Predictions of a model fitted to DFT for possibly hypothetical materials (not first-principles results):

With ML-r²SCAN+rVV10, we obtain for the (10-13) surface of Rb2In2As2O in P63/mmc a surface energy of 0.59 J m-2.